Calculated results with some random noise added

Q: What does approximate HSE06 give for the B_Ga-F_N complex in wurtzite GaN (P63mc)?
A: The pair binding energy for a Fermi level at mid-gap is 1 eV.

Q: What does approximate HSE06 give for Y on Hf's site next to Y on Hf's site in monoclinic HfO2 (remark: the host may rearrange around Y_Hf–Y_Hf(+1); the host may rearrange around Y_Hf(+1))?
A: The pair binding energy at total charge +1 is 0.09 eV.